Within ML-r2SCAN, SnZnLa$_{2}$Ge in Pmmn is found to have an elastic tensor component C$_{66}$ of 41 GPa.
Within ML-r2SCAN, NbTaSi$_{2}$N$_{6}$ in Cm is found to have an elastic tensor component C$_{66}$ of 102 GPa.
Within ML-r2SCAN, Al$_{7}$Cu$_{5}$V in Imm2 is found to have an elastic tensor component C$_{66}$ of 82 GPa.
Within ML-r2SCAN, Al$_{2}$Fe$_{2}$La$_{2}$C in C2/m is found to have an elastic tensor component C$_{66}$ of 38 GPa.
Np$_{3}$Ba$_{2}$S$_{8}$ in C2/m was studied in ML-r2SCAN+rVV10, where its elastic tensor component C$_{66}$ equals 11 GPa.
Within ML-r2SCAN, Mg$_{3}$ScBa$_{2}$Ge$_{4}$ in P$\bar{4}$m2 is found to have an elastic tensor component C$_{66}$ of 31 GPa.
Y2NbPd9 in P4/mmm was studied in ML-r2SCAN, where its elastic tensor component C$_{66}$ equals 88 GPa.
Pd$_{6}$Sr$_{2}$As$_{5}$ in I4/mmm was studied in ML-r2SCAN, where its elastic tensor component C$_{66}$ equals 23 GPa.
Within ML-r2SCAN, Sr$_{5}$Ge$_{8}$ in Cmcm is found to have an elastic tensor component C$_{66}$ of 29 GPa.
C$_{20}$H$_{26}$O$_{16}$Cd$_{2}$ in P$\bar{1}$ was studied in ML-r2SCAN+rVV10, where its elastic tensor component C$_{66}$ equals 11 GPa.
Sr$_{6}$SbTe$_{3}$S$_{2}$ in C2/m was studied in ML-r2SCAN+rVV10, where its elastic tensor component C$_{66}$ equals 22 GPa.
Within ML-r2SCAN+rVV10, K2S(SeS3)2 in Pba2 is found to have an elastic tensor component C$_{66}$ of 5 GPa.
Within ML-r2SCAN, Ir$_{3}$Co in P4/mmm is found to have an elastic tensor component C$_{66}$ of 165 GPa.
Nb2CrGa7Pt28 in I4/mmm was studied in ML-r2SCAN, where its elastic tensor component C$_{66}$ equals 109 GPa.
C24H24CoN6O4 in P-1 was studied in ML-r2SCAN+rVV10, where its elastic tensor component C$_{66}$ equals 9 GPa.
Within ML-r2SCAN+rVV10, Ca2Sn3Te8 in C2/m is found to have an elastic tensor component C$_{66}$ of 8 GPa.